Calculated results with some random noise added

## diamond cubic elemental silicon, (Vac_Si + O_i) complex
approximate HSE results
pair binding energy (Vac_Si^{0} + O_i^{0} -> (Vac_Si-O_i)^{0}, > 0 is attractive): 1.94 eV